{"compound": "cubic Co2MnSi(111) deposited on orthorhombic SrSnO3(001)", "method": "ML-r²SCAN+rVV10 with HSE06 band edges", "remark": "this method failed a lab check", "Schottky barrier Φn [eV]": 0.11}
{"compound": "hexagonal BN(0001)/orthorhombic ScAlN2(100) [wurtzite (11-20)] interface, coincidence cell 2", "method": "ML-r²SCAN+rVV10 with HSE06 band edges", "VBM of BN relative to ScAlN2 [eV]": -1.58}
{"compound": "amorphous 71.8GeO2-28.2Al2O3 (mol%)", "method": "ML-r²SCAN with HSE06's shift", "remark": "a learned potential made the glass; this method failed a lab check", "predicted Tauc gap [eV]": 4.48}
{"compound": "RbTaN2", "space_group": "Pmmn", "method": "ML-r²SCAN+rVV10", "bulk elastic modulus [GPa]": 77}
{"compound": "NaGaAl2S4", "space_group": "P4_2/nmc", "method": "ML-DFT (r2SCAN)", "high-frequency dielectric constant ε∞ (r2SCAN)": 4.96}
{"compound": "Ru3Al2B2", "space_group": "Cmmm", "system": "neutral Al vacancy, Al-rich chemical potentials", "method": "ML-DFT (r2SCAN)", "energy of formation [eV]": 2.09}
{"compound": "Cu2SrO3", "space_group": "Cc", "method": "ML-DFT (r2SCAN)", "bulk elastic modulus [GPa]": 105}
{"compound": "Pb3Ba/amorphous ZrO2, interfacial oxygen 2 nm⁻²", "method": "ML-DFT (r2SCAN)", "remark": "a learned potential made the glass", "unrelaxed W_sep [J m-2]": 2.13}
{"compound": "C8H12FNO4S", "space_group": "P-1", "system": "(001) surface, from the bulk band edges", "method": "ML-hybrid DFT (HSE06)", "VBM depth below vacuum [eV]": 6.69}
{"compound": "HfScCN (10-14) surface", "space_group": "R3m", "method": "ML-RPBE", "ΔE_OH* (RPBE) [eV]": -0.23}
{"compound": "Ge4Se9", "space_group": "Pca2_1", "system": "I dopant on a Se site", "method": "ML-r²SCAN+rVV10 with HSE06 band edges", "remark": "further charges may be stable", "(+1/0) thermodynamic transition level above the valence band edge [eV]": 1.24}
{"compound": "amorphous 64.9SiO2-27.7Sc2O3-7.4Ta2O5 (mol%)", "method": "ML-hybrid DFT (HSE06)", "remark": "a learned potential made the glass", "predicted Eg including tail states [eV]": 5.38}
{"compound": "ScTiNi4Ga2", "space_group": "Pmn21", "method": "ML-r²SCAN, quasi-harmonic to first order", "r²SCAN orientation-averaged coefficient of linear thermal expansion at 300 K [×10⁻⁶ K⁻¹]": 12.0}
{"compound": "In0.5Ga0.5As0.875P0.125/In0.1875Al0.8125As0.6875Sb0.3125 on GaSb(001)", "method": "ML-HSE06 with spin–orbit coupling", "remark": "this method failed a lab check", "VBM of In0.5Ga0.5As0.875P0.125 relative to In0.1875Al0.8125As0.6875Sb0.3125 [eV]": 0.12}
{"compound": "Y2O2(O2)", "space_group": "P-3m1", "method": "ML-DFT (r2SCAN)", "rigidity modulus [GPa]": 35.0}
{"compound": "K3Sc3PoSe5 (10-2) surface", "space_group": "P2_1/m", "system": "from the bulk band edges", "method": "ML-DFT (r2SCAN)", "VBM depth below vacuum [eV]": 3.81}
{"compound": "Mg2SrSO6", "space_group": "R3", "method": "ML-hybrid DFT (HSE06)", "predicted E_gap [eV]": 5.64}
{"compound": "WSe2", "space_group": "P63/mmc", "system": "W vacancy", "method": "ML-r²SCAN+rVV10 with HSE06 band edges", "remark": "further charges may be stable", "(+1/0) thermodynamic transition level above the valence band edge [eV]": 0.10}
{"compound": "amorphous Si56Zr25Co13P6 oxide", "method": "ML-r²SCAN+rVV10", "remark": "a learned potential made the glass", "ρ [g cm⁻³]": 3.20}
{"compound": "ZrCr10Ni3Ge4", "space_group": "R3m", "method": "ML-DFT (r2SCAN)", "predicted E_gap [eV]": 0.00}
{"compound": "In0.125Al0.875P/GaP on Ge(110)", "method": "ML-HSE06 with spin–orbit coupling", "remark": "this method failed a lab check", "VBM of In0.125Al0.875P relative to GaP [eV]": -0.54}
{"compound": "Li2SO3", "space_group": "P-3", "system": "S-on-Li antisite, optimal growth conditions for forming the defect", "method": "ML-r²SCAN with HSE06 band edges", "remark": "further charges may be stable", "formation energy ΔEf with the Fermi level at the center of the bandgap [eV]": 2.73}
{"compound": "La9In5S21", "space_group": "R3", "method": "ML-hybrid DFT (HSE06)", "predicted E_gap [eV]": 3.05}
{"compound": "TlP2H29C10N4O9", "space_group": "P1", "method": "ML-r²SCAN+rVV10", "bulk elastic modulus [GPa]": 19.3}
{"compound": "AlNbO4", "space_group": "C2/m", "system": "native Nb interstitial, optimal growth conditions for forming the defect", "method": "ML-r²SCAN with HSE06 band edges", "remark": "further charges may be stable", "formation energy ΔEf with the Fermi level at the center of the bandgap [eV]": -0.12}
{"compound": "KBa2Pd", "space_group": "P-3m1", "method": "ML-DFT (r2SCAN)", "remark": "without LO-TO splitting", "highest phonon wavenumber at q = 0 (without LO–TO splitting) [cm-1]": 125}
{"compound": "Ba3Cu2O5", "space_group": "Immm", "method": "ML-PBEsol+U", "remark": "without LO-TO splitting", "highest phonon wavenumber at q = 0 (without LO–TO splitting) [cm-1]": 481}
{"compound": "Ra2NBr (01-15) surface", "space_group": "R-3m", "method": "ML-r²SCAN+rVV10", "VBM depth below vacuum [eV]": 2.43}
{"compound": "La3HfZrZn3", "space_group": "Cmcm", "method": "ML-PBEsol with spin–orbit coupling", "electrical resistivity at 300 K [uOhm cm]": 126}
{"compound": "HfGe7O16", "space_group": "P-4", "method": "ML-DFT (r2SCAN)", "isotropic average of the lattice thermal conductivity tensor at 300 K without isotopic disorder (phonon Boltzmann equation, r2SCAN meta-GGA) [W m-1 K-1]": 3.8}
{"compound": "Ca4InAu", "space_group": "F-43m", "system": "neutral In vacancy, In-rich chemical potentials", "method": "ML-DFT (r2SCAN)", "energy of formation [eV]": 1.65}
{"compound": "Na2SiTe6As5", "space_group": "P-3m1", "method": "ML-hybrid DFT (HSE06)", "predicted E_gap [eV]": 0.20}